Surrogate-model predictions for materials that may not exist (not calculations).

O substituting for P (OP) in nickel diphosphide in P21/c, monoclinic was studied in ML-r2SCAN with HSE06 band edges (remark: further charges may be stable), where its (-/0) acceptor level above the valence band equals 0.59 eV.